Predictions of a model fitted to DFT for possibly hypothetical materials (not calculations).

According to ML-r²SCAN, amorphous B28Co38Fe34 (remark: a learned potential made the glass) has an energy of formation ΔEf of -0.02 eV per atom.